Surrogate-model predictions

TaC(100) on top of YNiBi(100) by ML-predicted r2SCAN+rVV10 (remark: this method failed a lab check: work of separation) → W_sep 1.8 J m⁻²
Pm-3m RuAl(111) on Fm-3m K2SiF6(111) by ML-predicted r2SCAN+rVV10 (remark: this method failed a lab check: work of separation) → W_sep 0.3 J m⁻²
P4/mmm MnAl(001) on P-4m2 InGaP2(100) [zincblende (110)] by ML-predicted r2SCAN+rVV10 (remark: this method failed a lab check: work of separation) → W_sep 2.4 J m⁻²
hexagonal C(0001) on top of MgSiN₂(100) by ML-predicted r2SCAN+rVV10 (remark: this method failed a lab check: work of separation) → W_sep 0.4 J m⁻²
Nd(0001) on top of FeSi(100) by ML-predicted r2SCAN+rVV10 (remark: this method failed a lab check: work of separation) → W_sep 3.4 J m⁻²
NbSe₂(0001) on top of tetragonal YSi₂(101) by ML-predicted r2SCAN+rVV10 → W_sep 1.3 J m⁻²
TiSi₂(001) (Cmcm) on top of Li(100) by ML-predicted r2SCAN+rVV10 → W_sep 1.8 J m⁻²
YCrO₃(001) on top of PtO₂(100) by ML-predicted r2SCAN+rVV10 → W_sep 3.4 J m⁻²